Learned estimates of DFT results (not calculations):

Task: estimate the ML-RPBE result for the cubic Nb3Al (111) surface [Pm-3m].
Answer: adsorption energy of N by RPBE -2.06 eV

Q: What does ML-r2SCAN+rVV10 give for the rhombohedral Hf8U2B5C5 (11-20) surface [R3]?
A: The work function is 3.43 eV.

Task: estimate the ML-r2SCAN with HSE06 band edges result for Mn2Ga5/6H-SiC(0001) (remark: this method failed a lab check).
Answer: electron barrier 0.99 eV

Task: estimate the ML-r2SCAN+rVV10 result for cubic Cd3BeTe4 [P-43m].
Answer: mean lattice thermal conductivity with one isotope of each element at 300 K by the Boltzmann equation in r2SCAN 4.6 W/(m K)

Task: estimate the ML-r2SCAN result for a HfTl/a-Al2O3 gate stack (remark: a learned potential made the glass).
Answer: unrelaxed work of separation 0.87 J/m²

Q: What does ML-HSE06+D3 give for HgZnO(OH)F [R-3m]?
A: The estimated band gap is 2.41 eV.

Task: estimate the ML-r2SCAN+rVV10 with HSE06 band edges result for S vacancy in Ag3NbS4 [P6mm] (remark: further charges may be stable).
Answer: transition level above valence band (0/-1) 2.27 eV

Q: What does ML-HSE06 + spin-orbit coupling give for the Zn0.125Mg0.875S0.25Te0.75–AlAs0.375Sb0.625 heterointerface grown on In0.25Al0.75Sb(001) (remark: this method failed a lab check)?
A: The hole barrier from the first layer into the second is -1.09 eV.

Task: estimate the ML-r2SCAN result for orthorhombic HoPtCr [Pnma].
Answer: resistivity at 300 K 70 μΩ cm

Task: estimate the ML-r2SCAN result for the triclinic CaSr7Ge4Ti4O24 (201) surface [P-1].
Answer: surface energy 1.27 J/m2

Q: What does ML-HSE06 give for a-SiAlTiOxNy (Si:Al:Ti = 72:20:8, O:N = 65:35) (remark: a learned potential made the glass)?
A: The estimated gap with tail states is 3.28 eV.

Q: What does ML-DD-r2SCANH with spin-orbit coupling give for hexagonal YNdO3 [P63/mmc] (remark: 4f levels left out)?
A: The estimated band gap is 5.75 eV.